These calculated values have been blurred a little, so none is exact.

Q: What is the approximate r²SCAN unrelaxed W_sep for crystalline Hf₃ZrN₄ deposited on Al₂O₃ (remark: a learned potential made the glass)? A: 1.10 J m⁻².
The approximate r²SCAN result for the unrelaxed W_sep of crystalline Re₃Mo deposited on HfO₂, interfacial oxygen 7 nm⁻² (remark: a learned potential made the glass) is about 2.63 J m⁻².
Approximate r²SCAN | crystalline Ta3AlN4 on amorphous HfO2 with 2 O/nm² between them (remark: a learned potential made the glass) | unrelaxed W_sep | 2.8 J m⁻²
Note that the approximate r²SCAN unrelaxed W_sep for PtRu on amorphous SiO2 (remark: a learned potential made the glass) is about 0.72 J m⁻².
Within the approximate r2SCAN+rVV10 approximation, the unrelaxed work of adhesion for an Ir(111) contact to single-layer α-In₂Se₃ (octahedral In down) (remark: the sheet didn't stay whole) takes the value 1.83 J m⁻².
For the unrelaxed work of adhesion of a TiN(110) contact to single-layer ZrS₂, approximate r2SCAN+rVV10 yields about 1.94 J m⁻².
The short answer is that the approximate r²SCAN unrelaxed W_sep for crystalline HfZr on amorphous ZrO2 with 4.5 O/nm² between them (remark: a learned potential made the glass) is 4.41 J m⁻².
Density functional theory with approximate r2SCAN+rVV10 puts the unrelaxed work of adhesion for monolayer SnSe on Sb(01-12) at 0.9 J m⁻².
Our approximate r2SCAN+rVV10 estimate of the unrelaxed work of adhesion for monolayer SnO on Zn(0001) is 0.0 J m⁻².
Property: unrelaxed W_sep; system: crystalline Ta3Ni on amorphous HfO2 with 7 O/nm² between them (remark: a learned potential made the glass); approximate r²SCAN value: 2.96 J m⁻².
